Estimates, from a fitted model

# ML-estimated thermal conductivity [W/(cm K)]; ML-estimated formation enthalpy [eV per atom]; ML-estimated Young's modulus [GPa]
FeGeAsSe5 | 0.017 -0.28 39.6
AlAgPbF6 | 0.009 -2.73 60
Im-3 PtSb3 | 0.053 -0.41 120
CrAs2 | 0.064 -0.22 195
R-3 Ca1.004Mg0.982Fe0.011Mn0.003Te0.02C1.98O6 | 0.054 -2.38 117
tetragonal SmSbSe2O (P4/nmm) | 0.015 -1.73 73
Ag2GeO3 | 0.012 -1.01 49.0
AlGe2HO6 | 0.054 -2.21 128
Zr0.8Y0.2O1.926 | 0.021 -3.81 222
As2FeSe4 | 0.023 -0.23 40.5
IrTmSb | 0.09 -0.96 147
CaCs4F6 | 0.0073 -3.26 32.1
Zr3Ni3P4 | 0.076 -1.17 233
HgKI2 | 0.0046 -0.97 15.3
Fe5Yb3O12 | 0.052 -2.49 178
F-43m Zr1.12Ir0.784O0.196Sb0.9 | 0.039 -1.13 160
Ce0.93La0.07O1.915 | 0.09 -3.81 212
Y2TbCs5F14 | 0.011 -3.78 36.0
P8Re3Tb | 0.075 -0.57 267
GaZnZrCe6O15 | 0.024 -3.41 151
Rb1.8Cs0.2AsH5O6 | 0.008 -1.42 27.1
Ce0.71La0.29O1.9 | 0.063 -3.80 197
Eu6Sb6In17 | 0.041 -0.52 48.7
triclinic Na2Ba2Ge4O11 (P-1) | 0.020 -2.34 78